Rough figures, taken from calculations and perturbed at random.

For a system consisting of In for Ge in the film (site 17, with 5 Ti, 1 Ge and 3 Si as neighbours) at a contact of amorphous Ti0.50(Si,Ge)0.50 on Si0.5Ge0.5, wide sample 3, the approximate HSE06 (VASP, unrelaxed) electron Schottky barrier shift Δφ_Bn is 0.14 eV.
According to approximate HSE06 + spin-orbit coupling, the electron Schottky barrier shift Δφ_Bn for Sb for Si in plane 4 (site 1, with 4 Si as neighbours) at a contact of amorphous Pt0.50Si0.50 on Si, sample 1 equals about -1.09 eV.
Q: What is the approximate r2SCAN (Ansatz, unrelaxed) electron Schottky barrier shift Δφ_Bn for substitutional As on Si site 2 (1 Ti and 4 Si neighbors) in layer 2 of the a-Ti0.50Si0.50/Si interface (sample 26)? A: -0.20 eV.
Density functional theory with approximate HSE06 + spin-orbit coupling puts the electron Schottky barrier shift Δφ_Bn for the Ga-for-Si substitution at plane 2, site 2 (4-fold coordinated by Si) in a-Ti0.33Si0.67-on-Si contact sample 4 at about 0.60 eV.
Evaluating the electron Schottky barrier shift Δφ_Bn for Se for Si in plane 2 (site 1, with 4 Si as neighbours) at a contact of amorphous Ti0.50Si0.50 on Si, sample 23 with approximate r2SCAN (VASP, relaxed) gives about -0.3 eV.
For substitutional In on Si site 22, coordinated by 8 Ti and 2 Si, on the film side of the interface between Si and amorphous Ti0.50Si0.50 (wide sample 4), the electron Schottky barrier shift Δφ_Bn expected from approximate HSE06 (VASP, unrelaxed) is about -0.1 eV.
The entry for B for Si in plane 4 (site 1, with 4 Si as neighbours) at a contact of amorphous Ti0.50Si0.50 on Si, sample 14 records the approximate r2SCAN (VASP, relaxed) electron Schottky barrier shift Δφ_Bn as about 0.6 eV.
Q: What is the approximate r2SCAN (Ansatz, on VASP's structure, k points: 4) electron Schottky barrier shift Δφ_Bn for the arsenic dopant occupying germanium site 5, surrounded by 5 Ti, 1 Ge and 1 Si, in the film of an a-Ti0.33(Si,Ge)0.67-on-Si0.5Ge0.5 contact (sample 2)? A: about -0.07 eV.
Approximate r2SCAN (VASP, relaxed, k points: 4) electron Schottky barrier shift Δφ_Bn for the carbon dopant replacing germanium at film site 1, next to 3 Ge and 1 Si atoms, in sample 17 of an amorphous Ti0.50(Si,Ge)0.50 contact to Si0.5Ge0.5: about 0.15 eV.
Approximate r2SCAN (VASP, relaxed) predicts the electron Schottky barrier shift Δφ_Bn for substitutional Sn on Si site 3 (2 Ti and 3 Si neighbors) in layer 2 of the a-Ti0.50Si0.50/Si interface (sample 23) to be about -0.1 eV.
